# Machine-learning estimates for known or invented materials (not calculations)

Crystal; Space group; System; Functional; Remark; Energy of defect formation with the Fermi level at the gap centre [eV]
C8H9BrN2O4; P-1, no. 2; substitutional Lu impurity at the H site, defect formation energy minimized over growth conditions; ML-r2SCAN with HSE06 band edges; further charges may be stable; 4.0